| compound | symmetry | system | method | remark | result |
|---|---|---|---|---|---|
| Zn16TiSi15N32 | P1 | (-111) surface | ML-r2SCAN | - | surface energy 2.17 J/m² |
| orthorhombic barium titanate (010)/hexagonal tungsten disulfide (0001) stack | - | - | ML-r2SCAN+rVV10 with HSE06 band edges | - | valence offset (film less substrate) -1.70 eV |
| amorphous S61Ge24Y15 oxide | - | - | ML-r2SCAN+rVV10 | a learned potential made the glass | formation energy -2.09 eV/atom |
| film of crystalline MoTiC$_2$ on a-Al$_2$O$_3$, interfacial oxygen 4.5 nm⁻² | - | - | ML-r2SCAN | a learned potential made the glass | unrelaxed work of separation 2.30 J/m² |
| Sc$_4$Rh$_2$Pt | R$\bar{3}$m, rhombohedral | platinum–rhodium anti-site defect pair, charge: 0 | ML-r2SCAN | - | energy to exchange two nearby atoms -0.07 eV |
| Bi$_3$Te | R$\bar{3}$m, rhombohedral | - | ML-r2SCAN+rVV10 | - | predicted band gap 0.00 eV |
| Hf2Ir3Ga5 | Ibam | neutral Ir vacancy, Ir-rich | ML-r2SCAN | - | defect formation energy 1.73 eV |
| Rb$_5$AgBi$_2$ | Cmc2$_1$, orthorhombic | - | ML-r2SCAN+rVV10 | - | mean electron mass 0.174 electron masses |